Estimates, from a fitted model

# ML-estimated melting point [K]; ML-estimated average volume per atom [Å³]; ML-estimated thermal conductivity [W/(m K)]; ML-estimated bulk modulus [GPa]
Mn26In9Ru8 1382 15.06 7.5 118
Cd2Si 854 21.9 7.4 63
gold triiodide 504 37.5 0.71 13.0
Sc3Al5O12 2241 9.92 10.8 201
HfO 2887 12.10 12.6 226
GdLaO3 (#62) 2529 15.49 2.09 134
RbDy4AgS7 1699 24.2 1.04 61
rubidium pentafluoroaluminate 1040 17.72 1.59 27.7